Estimated by a model fitted to DFT

| Crystal | Case | Method | Remark | (-2/-1) thermodynamic transition level below the conduction band edge [eV] |
|---|---|---|---|---|
| sinoite (Si2N2O) | nearest-neighbor O_N–Re_Si pair | surrogate HSE06 | shallow levels aren't counted | 1.16 |